Estimates, from a fitted model

EuOs2 has a room-temperature ML-estimated Debye temperature of 217 K. SrGe$_{12}$Pb$_4$ has a room-temperature ML-estimated Debye temperature of 196 K.